Surrogate-model predictions

Task: estimate the surrogate HSE result for F on O's site next to interstitial Mn in alpha-Al2O3 (R-3c) (remark: shallow levels aren't counted).
Answer: transition level above valence band (+3/+2) 2.98 eV

Q: What does surrogate HSE give for a substitutional Ge impurity at the C site next to a substitutional Be impurity at the Si site in 4H-carborundum (remark: shallow levels aren't counted)?
A: The transition level above valence band (+2/+1) is 0.22 eV.